Surrogate-model predictions

When the nearest-neighbour pair of the Se_O substitutional defect and a single Ca atom replacing Al in α-Al2O3 is calculated with ML-predicted HSE06, the energy released by the reaction Ca_Al(-1) + Se_O(0) → Ca_Al–Se_O(-1) is 0.16 eV.
When copper substituting for gallium next to interstitial iron in zinc-blende GaAs (F-43m) is calculated with surrogate HSE06, the binding energy (positive if they attract) (Fermi level at mid-gap) is 0.93 eV.
We ran ML-estimated HSE06 on B on Zn's site next to Lu on Ga's site in crystalline InGaZnO4, with Ga and Zn ordered in rows and found that its fixed-charge binding energy for B_Zn(+1) + Lu_Ga(0) → B_Zn–Lu_Ga(+1) is 0.32 eV.
We ran ML-HSE06 on the S_Ge-Ni_i pair in diamond-cubic Ge (remark: shallow levels aren't counted) and found that its +1/0 thermodynamic level (from VBM) is 0.25 eV.
We ran ML-estimated HSE06 on Ag substituting for Zr paired with the Zr vacancy in HfZrO4 (Pc) (an ordered alloy) (remark: shallow levels aren't counted) and found that its transition level above valence band (-4/-5) is 2.29 eV.
When the nearest-neighbour configuration of a single Ti atom replacing Hf and the Cu interstitial in polar orthorhombic HfO2 (Pca21) is calculated with ML-predicted HSE06 (remark: shallow levels aren't counted), the position of the +1/0 level above the VBM is 3.43 eV.
We ran ML-predicted HSE06 on Ti at a site normally held by Zr as a nearest neighbour of Cu at an interstitial site in monoclinic ZrO2 (P21/c) and found that its binding energy (positive if they attract) (Fermi level at the host's own trapped hole's level) is 0.25 eV.
We ran ML-HSE06 on one N atom in an interstitial position and the Si vacancy on neighbouring sites in silicon and found that its neutral binding energy is 2.83 eV.
When the 1NN complex of the Mn-on-Ga substitution with a single Zn atom replacing Ga in wurtzite GaN (P63mc) is calculated with ML-predicted HSE06 (remark: shallow levels aren't counted), the (+1/0) level measured from the valence band maximum is 0.86 eV.
When In replacing a Sn atom paired with Mg on the Sn site in rutile SnO2 is calculated with ML-estimated HSE06 (remark: shallow levels aren't counted), the +1/0 charge-state transition energy above the VBM is 0.32 eV.
We ran estimated HSE06 on a nearest-neighbor pair of a Zr_Zn substitution and a C_Zn substitution in zinc-blende ZnS and found that its binding energy for all-neutral constituents is 1.26 eV.
We ran ML-HSE06 on Br_i in charge state +3 in anatase TiO2 and found that its rate-limiting migration barrier is 1.34 eV.